{"formula": "SnSe2(0001)/cubic C(111) interface, lattice match 4", "xc": "ML-r2SCAN+rVV10 with HSE06 band edges", "ΔEv (SnSe2 relative to C) [eV]": 0.9}